Estimated by a model fitted to DFT

| Crystal | Theory | Remark | Work of separation W_sep [J/m2] |
|---|---|---|---|
| orthorhombic dinickel silicide (001)/tetragonal Ba2HfS4 (001) | ML-estimated r²SCAN+rVV10 | this method failed a lab check: work of separation | 1.37 |
| cubic TbHg (100)/rhombohedral copper gallium oxide (01-12) | ML-estimated r²SCAN+rVV10 | this method failed a lab check: work of separation | 2.52 |
| Co(0001) on YB2(10−11) (aluminium diboride structure) | ML-estimated r²SCAN+rVV10 | this method has passed no lab check, and failed one on pairs that react | 3.29 |
| cubic ytterbium (100)/cubic sodium hydride (100) | ML-estimated r²SCAN+rVV10 | this method failed a lab check: work of separation | 0.63 |
| yttrium (0001)/La-ended lanthanum oxyorthosilicate (010) stack | ML-estimated r²SCAN+rVV10 | this method failed a lab check: a work of adhesion's change between two substrates | 1.44 |
| Pm-3m SrMg(111) on C2/c Ta6S(001) | ML-estimated r²SCAN+rVV10 | - | 2.36 |
| hexagonal pentatitanium trisilicide (10-10)/cubic magnesium scandium sulfide (110) | ML-estimated r²SCAN+rVV10 | this method failed a lab check: work of separation | 2.31 |
| cubic HfRu (110)/cubic SrTl (100) | ML-estimated r²SCAN+rVV10 | - | 2.23 |
| P21/c MoO2(010) on Cmc21 Si2N2O(100) | ML-estimated r²SCAN+rVV10 | this method failed a lab check: work of separation | 3.25 |
| cubic indium phosphide (100)/tetragonal lanthanum fluorosulfide (001) | ML-estimated r²SCAN+rVV10 | - | 0.89 |
| tetragonal Pt3Ge (112)/cubic niobium nitride (100) | ML-estimated r²SCAN+rVV10 | - | 2.51 |
| P63/mmc Os(0001) on Pm-3m LaCd(110) | ML-estimated r²SCAN+rVV10 | - | 3.36 |
| tetragonal TiAlN2 (001) [rock salt (100)]/titanium disilicide (001) [Fddd] | ML-estimated r²SCAN+rVV10 | - | 2.69 |
| cubic zinc gallate (110)/orthorhombic barium magnesium fluoride (010) | ML-estimated r²SCAN+rVV10 | - | 0.82 |
| orthorhombic potassium peroxide (111)/orthorhombic RuAl2 (001) | ML-estimated r²SCAN+rVV10 | - | 0.57 |
| tetragonal titanium trialuminide (101)/cubic scandium arsenide (100) | ML-estimated r²SCAN+rVV10 | - | 1.74 |
| cubic AuZn (110)/cubic YNi2 (111) | ML-estimated r²SCAN+rVV10 | - | 3.16 |
| cubic V3Sn (110)/cubic Pd3Sn (111) | ML-estimated r²SCAN+rVV10 | - | 4.03 |
| P63/mmc Zn(0001) on Pnma Sr2Ge(001) | ML-estimated r²SCAN+rVV10 | this method failed a lab check: work of separation | 1.33 |
| tetragonal copper gallium sulfide (110)/cubic lead fluoride (110) | ML-estimated r²SCAN+rVV10 | - | 0.51 |
| tetragonal Pt3Ge (112)/cubic lanthanum nitride (100) | ML-estimated r²SCAN+rVV10 | this method failed a lab check: work of separation | 2.37 |
| hexagonal silicon nitride (10-10)/orthorhombic bismuth oxysulfide (021) | ML-estimated r²SCAN+rVV10 | - | 1.5 |
| Immm K2PtS2(011) on Fm-3m YN(100) | ML-estimated r²SCAN+rVV10 | - | 0.58 |
| cubic ScPt3 (111)/titanium disilicide (010) [Fddd] | ML-estimated r²SCAN+rVV10 | - | 3.86 |
| Pm-3n Nb3Au(110) on P-43m Cu3NbS4(100) | ML-estimated r²SCAN+rVV10 | this method failed a lab check: work of separation | 2.65 |
| orthorhombic V3B4 (001)/cubic barium zirconate (100) | ML-estimated r²SCAN+rVV10 | this method failed a lab check: work of separation | 3.87 |
| cubic MgPd (100)/hexagonal V2GaC (10-10) | ML-estimated r²SCAN+rVV10 | - | 2.12 |
| Fm-3m Pt(110) on P-421c Pd4S(100) | ML-estimated r²SCAN+rVV10 | - | 3.6 |
| P6/mmm TaB2(0001) on R-3 ZnSnF6(11-20) | ML-estimated r²SCAN+rVV10 | this method failed a lab check: work of separation | 1.84 |
| orthorhombic chromium monoboride (111)/tungsten (100) [Pm-3n] | ML-estimated r²SCAN+rVV10 | - | 5.62 |
| AgMg(110) on HfN(110) (rock salt structure) | ML-estimated r²SCAN+rVV10 | this method has passed no lab check, and failed one on pairs that react | 2.59 |
| Fm-3m NdN(100) on R-3m Cs2O(0001) | ML-estimated r²SCAN+rVV10 | - | 0.29 |